Estimates, from a fitted model

# ML-estimated volume per atom [Å³]; ML-estimated shear modulus [GPa]; ML-estimated formation enthalpy [eV/atom]; ML-estimated heat conductivity [W/(m K)]; ML-estimated melting point [K]
RbIn<sub>2</sub>Br<sub>7</sub>: 35 5.6 -1.2 0.50 589
Ba<sub>4</sub>ClO<sub>6</sub>F [Pnma]: 19.1 22 -2.5 1.08 1455
BaSiP<sub>2</sub>O<sub>6</sub>: 13.8 38 -2.8 3.13 1316
CsGeH<sub>4</sub>: 19.1 5.0 -0.16 1.41 467
VH2N [I-4]: 7.4 64 -0.42 13.7 1076
Cs2Hf3OF12: 15.5 25 -3.9 1.24 1153
MnTlSeClO<sub>4</sub> [P2<sub>1</sub>/c]: 17.7 15 -1.3 1.01 825
K<sub>5</sub>Li<sub>2</sub>Hg<sub>2</sub>SbSe<sub>8</sub>: 29 10 -1.0 0.442 895
H2ZnSi4O10: 11.9 31 -2.6 2.58 1065
Al3O12TbY4: 12.2 90 -3.8 3.66 2152
Sb2Cl3: 30 7.9 -0.73 0.79 478
GaCa<sub>2</sub>BO<sub>5</sub>: 12.0 52 -3.0 3.00 1690
SmTcSb<sub>2</sub>IO<sub>11</sub>: 16.0 28 -1.8 1.75 1181
Na<sub>3</sub>YbP<sub>3</sub>O<sub>12</sub>: 12.7 31 -2.8 2.95 1236
Zn2HoReO6: 11.7 57 -2.3 2.43 1657
Pb<sub>2</sub>Li: 25 10 -0.22 36.9 670